Surrogate-model predictions

{"compound": "hexagonal Ta₃AlC₂(0001)/cubic Co₂MnSi(111) interface", "method": "ML-r2SCAN+rVV10", "interfacial work of separation [J m⁻²]": 5.1}